Output of a DFT surrogate:

- Y5Ge3 on ZnO(0001): ML-r²SCAN with HSE06 band edges (remark: this method failed a lab check) n-type Schottky barrier -0.48 eV
- scandium trialuminide (100) on top of zinc aluminate (110): ML-r²SCAN+rVV10 with HSE06 band edges (remark: this method failed a lab check) n-type Schottky barrier 2.20 eV
- Ag1 As2 Ga3 Se2 (space group P-4m2): ML-HSEsol total (electronic + ionic) dielectric constant 11.3
- LaMg(100) on top of scandium oxide (110): ML-r²SCAN+rVV10 with HSE06 band edges (remark: this method failed a lab check) n-type Schottky barrier 0.98 eV
- Ni2In/c-BN(001) stack: ML-r²SCAN with HSE06 band edges (remark: this method failed a lab check) n-type Schottky barrier 3.43 eV
- amorphous Si72Ta22Y6 oxynitride with 39% N: ML-r2SCAN meta-GGA (remark: a learned potential made the glass) ΔE_form -2.13 eV atom⁻¹
- a-Al0.44Ba0.31Si0.21Sr0.04O1.25N0.12: ML-r²SCAN+rVV10 (remark: a learned potential made the glass) per-atom formation energy -3.04 eV atom⁻¹
- MnTe (space group Fm-3m), (211) surface, from the bulk band edges: ML-r²SCAN+rVV10 ionisation energy 4.71 eV
- SrTiSi2O7 (space group Cmcm): ML-r²SCAN and HSE06 total (electronic + ionic) dielectric constant 8.7
- magnesium germanium nitride (010) with a germanium(111) overlayer: ML-r²SCAN+rVV10 with HSE06 band edges barrier height for holes going from the film to the substrate 2.50 eV
- Sc3RuC4 on Ga2AsP(001): ML-r2SCAN meta-GGA specific interface energy γ_i -0.31 J/m²
- O7 P2 Sn1 (space group P21/c): ML-r2SCAN meta-GGA (remark: without LO-TO splitting) highest Γ-point phonon frequency 1275 cm⁻¹
- Ag1 Cd1 Li1 Se4 Sn1 (space group Pc), pair of Sn_Li and Li_Sn antisite defects, charge: 0: ML-r²SCAN+rVV10 defect formation energy E_form of a closely spaced antisite pair 1.43 eV
- vanadium/AlGaN2(000-1) stack: ML-r²SCAN with HSE06 band edges (remark: this method failed a lab check) n-type Schottky barrier 1.44 eV
- Sc32W3Se9S12O4 (space group R-3m): ML-r2SCAN meta-GGA predicted band gap E_g 0.00 eV
- MoNi14Cu (space group P4/mmm): ML-r2SCAN meta-GGA plasma energy 3.14 eV
- Mg3Al2C3 (space group R3m): ML-HSE06 hybrid DFT predicted band gap E_g 1.64 eV
- In1 K4 La3 O8 (space group R-3m), (11-20) face: ML-r2SCAN meta-GGA ionisation energy 3.42 eV
- SrMg2As2(0001)/gallium arsenide (111)B stack, lattice match 2: ML-r²SCAN+rVV10 (remark: this method failed a lab check) work of separation (WoS) 1.25 J/m²
- a-SiO2-GeO2-Al2O3 (molar ratio 62.2:26.7:11.1): ML-r²SCAN+rVV10 (remark: a learned potential made the glass) modulus of elasticity 65 GPa
- Br4 H4 N1 Rh1 S1 Sb6 Te1 (space group P-1): ML-r²SCAN+rVV10 conduction-band effective mass 0.56 mₑ
- O5 Sr4 Zn1 (space group Pnma), O vacancy: ML-DD-RSH-CAM (remark: further charges may be stable) (+/0) charge transition level above the VBM 4.39 eV
- Ac1 O6 Ru1 W1 (space group Cm): ML-r²SCAN+U conduction-band effective mass 6.2 mₑ
- BiPb2S5 (space group P-1): ML-r²SCAN+rVV10 predicted band gap E_g 0.81 eV